Machine-learning estimates, not calculations

ML-predicted HSE06 predicts that substitutional zirconium on the aluminum sublattice beside molybdenum in place of one aluminum atom in sapphire (Al2O3) has a binding energy (positive if they attract) (Mo_Al(+1) + Zr_Al(+1) → Mo_Al–Zr_Al(+2)) of -0.17 eV.
ML-HSE06 gives Sr on Sc's site next to interstitial Cl in bixbyite Sc2O3 a fixed-charge binding energy (q = +1) of 0.69 eV.
ML-estimated HSE06 predicts that one Zr atom in place of a host Sr atom paired with B occupying one Ti site at nearest-neighbour distance in tetragonal SrTiO3 has a binding energy at E_F = mid-gap of 0.24 eV.
estimated HSE06 predicts that Ca in place of one La atom next to W at a La site in hexagonal La2O3 (P-3m1) has a pair binding energy at total charge -1 of 0.14 eV.
ML-HSE06 predicts that the Sn_Ca-Te_F pair in fluorite CaF2 has an energy lowering upon pairing, Sn_Ca(+2) + Te_F(+2) → Sn_Ca–Te_F(+4) of -0.37 eV.
ML-estimated HSE06 gives the Lu_Ga-Te_N pair in wurtzite GaN a stabilization energy of the pair in Lu_Ga(0) + Te_N(+1) → Lu_Ga–Te_N(+1) of -0.03 eV.
ML-estimated HSE06 predicts that W on C's site next to interstitial F in diamond has a binding energy (positive if they attract) (W_C(0) + F_i(-1) → W_C–F_i(-1)) of 1.23 eV.
ML-HSE06 predicts that the first-neighbour pair formed by substitutional S on the O site and C on the O sublattice in bixbyite In2O3 (Ia-3) has a binding energy (positive if they attract) (C_O(+4) + S_O(0) → C_O–S_O(+4)) of 0.36 eV.
ML-HSE06 gives F on As's site next to a vacancy of B in cubic BAs (F-43m) (remark: shallow levels aren't counted) a E_C − ε(0/-1) of 1.13 eV.
surrogate HSE06 gives one Co atom in an interstitial position as a nearest neighbour of a single Fe interstitial in HfSiO4 (I41/amd) (remark: shallow levels aren't counted) a transition level for +5/+4 relative to the VBM of 1.08 eV.
estimated r2SCAN predicts that the interstitial C atom in the 0 charge state in Si3N4 (β-phase) has a kinetic barrier to long-range diffusion of 1.13 eV.
surrogate HSE06 predicts that a complex of S substituting for O and Si on the Ti site in anatase TiO2 (I41/amd) (remark: shallow levels aren't counted) has a transition level for +6/+4 relative to the VBM of 1.8 eV.
ML-estimated HSE06 gives a Li atom at an interstitial site beside substitutional Cu on the Si sublattice in α-quartz SiO2 (remark: shallow levels aren't counted) a thermodynamic charge transition level (0/-1) from the valence band of 2.24 eV.
estimated HSE06 predicts that a fluorine interstitial paired with interstitial sodium in B4 ZnO (remark: shallow levels aren't counted) has a charge transition level (+1/0) below the conduction band minimum of 2.35 eV.
ML-estimated HSE06 predicts that W occupying one Ga site directly beside the F_As substitutional defect in zinc-blende GaAs (F-43m) has a binding energy with the Fermi level at the conduction band's bottom of 1.44 eV.
ML-predicted HSE06 gives the nearest-neighbour pair of one P atom in place of a host Zn atom and one Cl atom in an interstitial position in cubic ZnS (remark: shallow levels aren't counted) a transition level above valence band (+2/+1) of 0.55 eV.